Machine-learning estimates, not calculations

surrogate HSE06 run on wurtzite GaN, single Li interstitial next to F at a site normally held by N (remark: shallow levels aren't counted) finished: energy of the +3/+1 transition above the valence band top = 1.96 eV
surrogate HSE06 run on 4H-SiC, Se on Si's site next to Zr on Si's site (remark: shallow levels aren't counted) finished: thermodynamic charge transition level (+2/+1) from the valence band = 1.77 eV
ML-estimated HSE06 run on monoclinic HfO2 (P21/c), phosphorus substituting for hafnium beside fluorine replacing an oxygen atom (remark: shallow levels aren't counted) finished: ε(-2/-4) above the valence band maximum = 5.36 eV
estimated HSE06 run on zircon-type HfSiO4, pair made of Hf-site Ti and vanadium in an interstitial position (remark: shallow levels aren't counted) finished: (+2/+1) double donor level above the valence band = 2.95 eV
ML-HSE06 run on silicon, nearest-neighbor pair of a Na_i interstitial and a vacant Si site (remark: shallow levels aren't counted) finished: (+1/0) level measured from the valence band maximum = 0.23 eV
surrogate HSE06 run on zircon (ZrSiO4), first-neighbour pair formed by Ca on the Zr sublattice and one N atom in place of a host O atom (remark: shallow levels aren't counted) finished: transition level for +3/+2 relative to the VBM = 1.04 eV
ML-estimated HSE06 run on rutile TiO2 (P42/mnm), Zr on Ti's site next to interstitial H (remark: shallow levels aren't counted) finished: ε(+1/0) referenced to the valence band edge = 3.16 eV
ML-predicted HSE06 run on wurtzite AlN (P63mc), Ge on Al's site next to interstitial C (remark: shallow levels aren't counted) finished: 0/-1 level, VBM-referenced = 3.27 eV
estimated HSE06 run on α-quartz GeO2, substitutional S on the O site and Cl at an interstitial site on neighbouring sites (remark: shallow levels aren't counted) finished: transition level above valence band (+1/0) = 3.57 eV
estimated HSE06 run on alpha-Al2O3 (R-3c), complex of a Ge_Al substitution and an extra, interstitial cobalt atom (remark: shallow levels aren't counted) finished: location of ε(+3/+2) above the valence band edge = 2.73 eV
ML-estimated HSE06 run on monoclinic ZrO2 (P21/c), interstitial Cu paired with a Cu atom at an interstitial site (remark: shallow levels aren't counted) finished: thermodynamic +2/0 level above the valence band = 4.25 eV
ML-predicted HSE06 run on β-Ga2O3, N on O's site next to interstitial Cu (remark: shallow levels aren't counted) finished: ε(+2/+1) above the valence band maximum = 1.47 eV
ML-predicted HSE06 run on h-BN (P63/mmc), substitutional aluminum on the boron sublattice paired with arsenic in place of one boron atom (remark: shallow levels aren't counted) finished: +2/+1 level, VBM-referenced = 2.15 eV
surrogate HSE06 run on Hf0.5Zr0.5O2 in hafnia's polar orthorhombic form, with Hf and Zr in alternate (001) planes, Ta_Hf substitutional defect in the first coordination shell of W at a site normally held by Hf (remark: shallow levels aren't counted) finished: ε(-3/-4) above the valence band maximum = 5.36 eV
ML-predicted HSE06 run on α-quartz SiO2, complex of the Si monovacancy and interstitial H at nearest-neighbour separation (remark: shallow levels aren't counted) finished: (-1/-2) level measured from the valence band maximum = 4.89 eV
ML-HSE06 run on diamond, Be_C-Te_C pair (remark: shallow levels aren't counted) finished: ε(+1/0) above the valence band maximum = 1.57 eV
estimated HSE06 run on rhombohedral perovskite LaAlO3, nearest-neighbor pair of the O vacancy and Ta substituting for La (remark: shallow levels aren't counted) finished: E(-1/-2) − E_VBM = 5.12 eV
estimated HSE06 run on zinc-blende GaAs, vacancy of As next to interstitial Na (remark: shallow levels aren't counted) finished: E(0/-1) − E_VBM = 1.22 eV
ML-HSE06 run on zinc-blende ZnS, Sn on the Zn sublattice and the Nb-on-Zn substitution side by side (remark: shallow levels aren't counted) finished: thermodynamic charge transition level (+3/+1) from the valence band = 1.49 eV
ML-HSE06 run on beta-Si3N4 (P63/m), substitutional Sn on the Si site and interstitial Li side by side (remark: shallow levels aren't counted) finished: transition level for +1/-1 relative to the VBM = 3.36 eV